{"formula": "crystalline Mo3Zr/amorphous ZrO2 stack, interfacial oxygen 4.5 nm⁻²", "xc": "ML-r²SCAN", "remark": "a learned potential made the glass; this method failed a lab check", "Φm,eff [eV]": 3.9}
{"formula": "La3Ti on amorphous SiO2", "xc": "ML-r²SCAN", "remark": "a learned potential made the glass; this method failed a lab check", "Φm,eff [eV]": 3.1}
{"formula": "crystalline W3TiN4 on amorphous ZrO2 with 4.5 O/nm² between them", "xc": "ML-r²SCAN", "remark": "a learned potential made the glass; this method failed a lab check", "Φm,eff [eV]": 4.5}
{"formula": "VZr/amorphous Al2O3 stack", "xc": "ML-r²SCAN", "remark": "a learned potential made the glass; this method failed a lab check", "Φm,eff [eV]": 3.6}
{"formula": "Tc3Cu/amorphous HfO2 stack, interfacial oxygen 2 nm⁻²", "xc": "ML-r²SCAN", "remark": "a learned potential made the glass; this method failed a lab check", "Φm,eff [eV]": 4.4}
{"formula": "W3Pd/amorphous ZrO2 stack", "xc": "ML-r²SCAN", "remark": "a learned potential made the glass; this method failed a lab check", "Φm,eff [eV]": 4.2}
{"formula": "RuSc/amorphous HfO2 stack, interfacial oxygen 2 nm⁻²", "xc": "ML-r²SCAN", "remark": "a learned potential made the glass; this method failed a lab check", "Φm,eff [eV]": 3.6}
{"formula": "crystalline Ta3ZrC4/amorphous ZrO2 stack", "xc": "ML-r²SCAN", "remark": "a learned potential made the glass; this method failed a lab check", "Φm,eff [eV]": 3.9}
{"formula": "crystalline HfMoC2/amorphous Al2O3 stack", "xc": "ML-r²SCAN", "remark": "a learned potential made the glass; this method failed a lab check", "Φm,eff [eV]": 3.9}
{"formula": "In3Ti/amorphous ZrO2 stack, interfacial oxygen 7 nm⁻²", "xc": "ML-r²SCAN", "remark": "a learned potential made the glass; this method failed a lab check", "Φm,eff [eV]": 4.2}
{"formula": "Ir3Al/amorphous Al2O3 stack, interfacial oxygen 4.5 nm⁻²", "xc": "ML-r²SCAN", "remark": "a learned potential made the glass; this method failed a lab check", "Φm,eff [eV]": 5.1}
{"formula": "Rh3Au/amorphous SiO2 stack", "xc": "ML-r²SCAN", "remark": "a learned potential made the glass; this method failed a lab check", "Φm,eff [eV]": 4.8}